Fr2TlNaF6 (space group Fm-3m), neutral Na vacancy, Na-rich | ML-r²SCAN | ΔEf: 6.90 eV
CaFe2O4-type strontium scandate | ML-r²SCAN | ε_elec from r2SCAN: 4.18
LaSn/a-HfO₂ stack, interfacial oxygen 2 nm⁻² | ML-r²SCAN (remark: a learned potential made the glass) | rigid work of separation: 2.93 J m-2
I-42d CuAlS2(101) on Pnma Ir2Si(001) | ML-r2SCAN+rVV10 (remark: this method failed a lab check) | work of separation per unit area: 1.70 J m-2
amorphous tantalum potassium oxynitride (Ta₀.₈₆K₀.₁₄O₁.₉₀₃N₀.₂₁₁) | ML-r2SCAN+rVV10 (remark: a learned potential made the glass) | volumetric mass density: 7.38 g/cm^3
LiI (100) deposited on Nb₂O₅ (100) | ML-r2SCAN+rVV10 with HSE06 band edges | valence band lineup (LiI measured from Nb₂O₅): 2.72 eV
samarium(III) hydride (SmH₃) (space group P6₃/mmc), (213̄0) facet, from the bulk band edges | ML-r²SCAN (remark: 4f levels left out) | ionisation energy: 3.49 eV
K₃AlAs₂ (space group P1̄), point defect O_As | ML-r2SCAN+rVV10 with HSE06 band edges (remark: further charges may be stable) | (+/0) defect level above the top of the valence band: 1.05 eV
NiO (100) covered by InAs (100) | ML-r2SCAN+rVV10 (remark: this method failed a lab check) | work of separation per unit area: 0.92 J m-2
amorphous boron calcium yttrium oxynitride (B₀.₅₂Ca₀.₃₂Y₀.₁₆O₁.₂₀₄N₀.₀₉₁) | ML-r2SCAN+rVV10 (remark: a learned potential made the glass) | volumetric mass density: 3.12 g/cm^3
I-42d ZnGeP2(100) on F-43m YNiBi(110) | ML-r2SCAN+rVV10 with HSE06 band edges | valence band lineup (ZnGeP₂ measured from YNiBi): -0.60 eV
amorphous Zr54Mg46 oxide | ML-r2SCAN+rVV10 (remark: a learned potential made the glass) | volumetric mass density: 4.60 g/cm^3
Sn (100)–ML Bi₂Te₃ interface | ML-r2SCAN+rVV10 with HSE06 band edges (remark: this method failed a lab check) | barrier height ΦBn: -0.65 eV
amorphous Al₀.₅₈Si₀.₂Y₀.₁₂Sr₀.₁O₁.₅₅ | ML-r²SCAN (remark: a learned potential made the glass) | energy of formation: -3.21 eV atom⁻¹
(111)-oriented HfFeSiNi₁₄ surface (space group Cmmm) | an ML model of the study of adsorption in HSE06+D4 (starting from r2SCAN's structures) | oxygen adsorption energy E_ads at the HSE06-D4 level: -0.85 eV
LiGdBr4 (space group P-1), (11-1) surface | ML-r²SCAN | ionisation energy: 7.55 eV
CsLiScIn₃ (space group Cmcm) | ML-r2SCAN+rVV10 | bare plasma frequency ωpl: 2.27 eV
TlV3Rh2O12 (space group P-4) | ML-r2SCAN+U | shear modulus G: 37.8 GPa
Cu₂CdGeTe₂Se₂ (space group Fmm2) | ML-r2SCAN+rVV10 (remark: without LO-TO splitting) | highest Γ-point phonon frequency: 243 cm^-1
bismuth oxytelluride (Bi₂O₂Te) (space group P3̄m1), point defect Sb_Te | an ML model of the study of a defect (r2SCAN, against HSE06's band edges, with one trapped carrier's self-interaction removed) (remark: further charges may be stable) | defect formation energy E_f (EF at midgap, most favorable chemical potentials): 1.11 eV
amorphous Si59Zr25Au16 oxide | ML-r2SCAN+rVV10 (remark: a learned potential made the glass) | volumetric mass density: 3.78 g/cm^3
Cs₃Er₂I₉ (space group P6₃/mmc) | ML-r2SCAN+rVV10 | me*: 1.28 mₑ
(112̄)-oriented Mn₂ZnN surface (space group C2/m) | ML-PBEsol | WF: 4.35 eV
VS (space group P-6m2), (11-20) surface | ML-r²SCAN | surface formation energy: 1.26 J m-2